Estimates, from a fitted model

Columns: ML-estimated formation enthalpy [eV per atom]; ML-estimated volume per atom [Å³ per atom]; ML-estimated bulk modulus [GPa]
yttrium oxyborate: -3.70 12.8 157
La2C2.8431B0.0879: -0.34 17.4 88
CrBa2P2O10: -2.76 14.6 61
NiErBr5: -1.47 29 17.6
Nd0.75La2.25InO0.87: -1.45 27 66
Zr0.99Cu0.01Se2: -1.50 25 36.3
Ge3O7: -1.85 11.3 119
Eu2Cd7Au11: -0.39 19.8 95
Sc5Ir4: -0.89 17.7 158
Nb0.8Ni12.2: -0.07 11.2 202
GaCe2: -0.46 28 40.3
PbRu: 0.19 20 108
Na3PrNiPtO6: -1.91 12.1 108
FeAg3Cl6: -0.83 22 31.1
GaLi3P2: -0.74 16.4 48.7
Zn0.99Cr0.01O: -1.82 12.0 142
LaAl0.61Ni4.39: -0.36 14.7 127
Zr0.92Mn0.08O2: -3.65 11.4 187
BiHf9N13: -1.62 12.2 213
SnCe2Br8: -1.88 32 24.8
CoBr3 (R-3): -0.59 26 17.7
Ni6Rb7F19: -2.62 14.1 77
AgBrF4: -1.04 15.8 26.2
Tl2Mn2S7: -0.49 23 31.5